Estimates, from a fitted model

Table. ML-estimated elastic constant c12 [gigapascals].
Ba2Sr11MgC2O18: 50
GeO: 45
Na3SmMgAg6Br14: 19
Mg0.3In0.7 (space group P63/mmc): 37
SeF6: 3.4
Mo3Sb6.55Te0.45: 74
ScTa5Nb2: 120
YInNi2B2: 100
Pt6.41Mo6.59: 150
KCaAuCl6: 14
Ti0.51Ta0.49: 120
TbCo3Al2: 79
Ba5Ru2O8: 71
RbYH4: 15
Ag0.94Au0.06: 90
Ti0.58Rh0.42: 140
La1.7Sr0.3CuO4: 80
Rb0.94Cs0.06CaF3: 23
Mo5GeC2: 190
Cu2SiO4: 110
ZrW2S8: 24
Mn0.35Pt0.65Te2: 38
K0.9Cs0.1I (space group Fm-3m): 4.5
Ta5Ni3: 160